Surrogate-model predictions for possibly hypothetical materials

With ML-r2SCAN meta-GGA, we obtain for LaNiBi (P63/mmc) a phonon-limited resistivity at 300 K of 71 μΩ cm.
Calculations on InAs1−xSbx (x = 0.0625)/AlAs1−xSbx (x = 0.5625) grown on InAs(110) with ML-HSE06 with spin–orbit coupling (remark: this method failed a lab check) yield a hole barrier from the first layer into the second of 0.04 eV.
Calculations on cubic CdS(110)/tetragonal ZnSiAs2(101) with ML-r2SCAN+rVV10 with HSE06 band edges yield a valence offset (film less substrate) of -1.27 eV.
Calculations on Al2Ga2Te3Se3 (Cm) with ML-r2SCAN meta-GGA yield a mean lattice thermal conductivity with one isotope of each element at 300 K by the Boltzmann equation in r2SCAN of 4.1 W/(m K).